Approximate values from a learned model.

With ML-r2SCAN, we obtain for TiCo2Ge2 (Pbcm) a bulk over shear modulus of 1.89.
Calculations on Ir2SnV3(TaO4)6 (P1) with ML-r²SCAN+U yield a bulk over shear modulus of 2.25.